monoclinic RbU3Tl8Te8Se4 in P2/m, No. 10 by ML-HSE06 -> estimated energy gap 0.76 eV
C10H17Br2O3 in P21 by ML-HSE06 -> estimated energy gap 5.13 eV
Cs8Na3CeNp2P4Se24 in P21/m by ML-HSE06 -> estimated energy gap 2.00 eV
Nb2TeSe3I4 in P21 by ML-HSE06 -> estimated energy gap 1.58 eV
trigonal Zn3Mn3(AsO4)4 in P-31m, No. 162 by ML-HSE06 -> estimated energy gap 2.79 eV
orthorhombic Cs5Rb5Zn6Sn2P10 in Immm, No. 71 by ML-GW (G0W0 from r2SCAN) -> estimated energy gap 2.03 eV
Na3Zr8U4Cr9S24 in R3 by ML-HSE06 -> estimated energy gap 0.00 eV
orthorhombic Ti2Fe3Pt5 in Pmma, No. 51 by ML-HSE06 -> estimated energy gap 0.00 eV
triclinic Cs3Y2In6Ag3Te12Se3 in P-1, No. 2 by ML-DD-RSH-CAM with spin-orbit coupling -> estimated energy gap 2.00 eV
monoclinic CsSbS4 in Cc, No. 9 by ML-GW (G0W0 from r2SCAN) -> estimated energy gap 3.36 eV
triclinic La7RuNb24O72 in P1, No. 1 by ML-HSE06 -> estimated energy gap 2.56 eV
triclinic Mg7Cd16Hg8SiS32 in P1, No. 1 by ML-HSE06 -> estimated energy gap 1.36 eV
rhombohedral In6IrO12 in R-3, No. 148 by ML-HSE06 -> estimated energy gap 1.99 eV
trigonal Cs3Y(AsO4)2 in P-3m1, No. 164 by ML-HSE06 -> estimated energy gap 5.90 eV
NaCeS2 in R-3m by ML-HSE06 -> estimated energy gap 2.91 eV
rhombohedral TlGeS in R-3m, No. 166 by ML-HSE06 -> estimated energy gap 0.32 eV
rhombohedral Ru7P3 in R-3m, No. 166 by ML-HSE06 with spin-orbit coupling -> estimated energy gap 0.00 eV
orthorhombic HgSnF6 in Amm2, No. 38 by ML-HSE06 -> estimated energy gap 4.16 eV
monoclinic Pd(SO4)2 in P2/m, No. 10 by ML-HSE06 -> estimated energy gap 2.50 eV
AgCuAsS4 in P4/mmm by ML-HSE06 -> estimated energy gap 0.00 eV
hexagonal Rb2TcH9 in P-62m, No. 189 by ML-GW (G0W0 from r2SCAN) -> estimated energy gap 7.74 eV
monoclinic Mg15SnTe8Se8 in C2, No. 5 by ML-DD-RSH-CAM with spin-orbit coupling -> estimated energy gap 2.50 eV
rhombohedral La2PbSnTe4 in R-3m, No. 166 by ML-HSE06 -> estimated energy gap 1.43 eV
monoclinic Tm2TeSe2 in P21/c, No. 14 by ML-HSE06 (remark: 4f levels left out) -> estimated energy gap 1.92 eV
K4Ac15GdZnTe3S24 in Pc by ML-DD-RSH-CAM with spin-orbit coupling -> estimated energy gap 2.98 eV
tetragonal CsBeIn2As3 in P42/mmc, No. 131 by ML-HSE06 -> estimated energy gap 0.73 eV
rhombohedral Np2GeS4 in R-3m, No. 166 by ML-HSE06+D3 -> estimated energy gap 1.37 eV
monoclinic Y2Mg2HgSeS5 in P21/m, No. 11 by ML-HSE06+D3 -> estimated energy gap 2.05 eV
hexagonal Hf4CuC2 in P63/mmc, No. 194 by ML-HSE06 -> estimated energy gap 0.00 eV
monoclinic Ga12SbAs2P9 in Cm, No. 8 by ML-HSE06 -> estimated energy gap 1.65 eV
triclinic NpP2IO8 in P-1, No. 2 by ML-HSE06 -> estimated energy gap 1.68 eV
rhombohedral TaTiRu3SeO11 in R3, No. 146 by ML-DD-RSH-CAM with spin-orbit coupling -> estimated energy gap 1.54 eV